Estimated by a model fitted to DFT

ML-estimated r²SCAN+rVV10 predicts that Pnma NiGe(001) on F-43m ZnS(110) (remark: this method failed a lab check: work of separation) has a work of separation of 0.75 J/m².

ML-estimated r²SCAN+rVV10 gives tetragonal WSi<sub>2</sub> (110) on cubic LaRu<sub>2</sub> (100) a work of separation of 3.6 J/m².

ML-estimated r²SCAN+rVV10 gives Fd-3m Ti2C(100) on P6/mmm VB2(10-12) a work of separation of 5.09 J/m².

ML-estimated r²SCAN+rVV10 predicts that tetragonal Mo<sub>5</sub>Si<sub>3</sub> (110) on tetragonal Co<sub>2</sub>B (101) has a work of separation of 4.88 J/m².

ML-estimated r²SCAN+rVV10 gives tetragonal AgTcO<sub>4</sub> (001) on orthorhombic K<sub>2</sub>PtS<sub>2</sub> (001) a work of separation of 0.53 J/m².

ML-estimated r²SCAN+rVV10 gives Pm-3m TmTl(110) on Fd-3m YNi2(100) a work of separation of 2.59 J/m².

ML-estimated r²SCAN+rVV10 predicts that Fm-3m KI(100) on Fm-3m AgCl(100) has a work of separation of 0.38 J/m².

ML-estimated r²SCAN+rVV10 predicts that orthorhombic IrSi (010) on trigonal HfSe<sub>2</sub> (0001) (remark: this method failed a lab check: work of separation) has a work of separation of 0.78 J/m².

ML-estimated r²SCAN+rVV10 gives tetragonal Zr<sub>3</sub>Te (110) on hexagonal Be (0001) a work of separation of 3.5 J/m².

ML-estimated r²SCAN+rVV10 gives rock-salt TbTe (100) on cubic MgPd (110) a work of separation of 1.26 J/m².

ML-estimated r²SCAN+rVV10 predicts that C15 HfMo<sub>2</sub> (111) on monoclinic Pt<sub>3</sub>Si (110) has a work of separation of 5.47 J/m².

ML-estimated r²SCAN+rVV10 predicts that Cu(001) on KBr(001) (rock salt structure) (remark: this method failed a lab check: a work of adhesion's change between two substrates) has a work of separation of 0.44 J/m².

ML-estimated r²SCAN+rVV10 predicts that Pnma Co2Si(101) on P-3m1 Sb2Te(0001) has a work of separation of 2.03 J/m².

ML-estimated r²SCAN+rVV10 predicts that F-43m AlAs(110) on C2/m Gd3BiO3(100) has a work of separation of 1.38 J/m².

ML-estimated r²SCAN+rVV10 gives tetragonal Ti<sub>5</sub>Si<sub>4</sub> (001) on L12 NbIr<sub>3</sub> (111) a work of separation of 4.3 J/m².

ML-estimated r²SCAN+rVV10 gives orthorhombic Pd<sub>3</sub>S (001) on hexagonal Ti (10-11) a work of separation of 4.36 J/m².

ML-estimated r²SCAN+rVV10 predicts that orthorhombic CuTe (001) on rhombohedral PdCoO<sub>2</sub> (0001) has a work of separation of 2.35 J/m².

ML-estimated r²SCAN+rVV10 predicts that δ-Ni<sub>2</sub>Si (100) on orthorhombic Gd<sub>3</sub>GaO<sub>6</sub> (110) (remark: this method failed a lab check: work of separation) has a work of separation of 1.4 J/m².

ML-estimated r²SCAN+rVV10 gives cubic Ca (111) on hexagonal WC (10-11) a work of separation of 2.37 J/m².

ML-estimated r²SCAN+rVV10 predicts that hexagonal SrPd<sub>5</sub> (0001) on rhombohedral La<sub>4</sub>Ti<sub>3</sub>O<sub>12</sub> (01-12) (remark: this method failed a lab check: work of separation) has a work of separation of 1.41 J/m².

ML-estimated r²SCAN+rVV10 predicts that δ-NbN (100) on L12 CuAu<sub>3</sub> (100) has a work of separation of 2.03 J/m².

ML-estimated r²SCAN+rVV10 predicts that tetragonal AlInP<sub>2</sub> (001) [zincblende (100)] on pyrite-type RuTe<sub>2</sub> (100) has a work of separation of 0.69 J/m².

ML-estimated r²SCAN+rVV10 gives Fm-3m Tl2PtCl6(111) on C2/m MgV2O6(10-1) a work of separation of 0.27 J/m².

ML-estimated r²SCAN+rVV10 gives monoclinic CuAl (10-1) on tetragonal Zr<sub>2</sub>Ni (101) a work of separation of 3.57 J/m².

ML-estimated r²SCAN+rVV10 predicts that hexagonal Mg (0001) on tetragonal Zr<sub>2</sub>Ni (101) has a work of separation of 2 J/m².

ML-estimated r²SCAN+rVV10 gives hexagonal MoC (10-10) on orthorhombic NbB (010) a work of separation of 5.49 J/m².

ML-estimated r²SCAN+rVV10 predicts that I-43d Y2C3(100) on P6/mmm NbAu2(11-20) has a work of separation of 2.72 J/m².

ML-estimated r²SCAN+rVV10 gives trigonal SrMg<sub>2</sub>N<sub>2</sub> (0001) on tetragonal MgF<sub>2</sub> (110) a work of separation of 0.69 J/m².

ML-estimated r²SCAN+rVV10 predicts that P63/mmc Sr(10-11) on P-3m1 CaMg2As2(10-11) (remark: this method failed a lab check: work of separation) has a work of separation of 1.07 J/m².

ML-estimated r²SCAN+rVV10 predicts that 413 MAX phase AlTi<sub>4</sub>N<sub>3</sub> (0001) on cubic Ba<sub>2</sub>MgWO<sub>6</sub> (111) (remark: this method failed a lab check: work of separation) has a work of separation of 1.88 J/m².

ML-estimated r²SCAN+rVV10 predicts that R-3m PtCoO2(01-12) on I-4 Zr3Te(101) has a work of separation of 3.24 J/m².

ML-estimated r²SCAN+rVV10 gives P4/mmm TaRu(101) on I41/amd ScPO4(110) (remark: this method failed a lab check: work of separation) a work of separation of 1.52 J/m².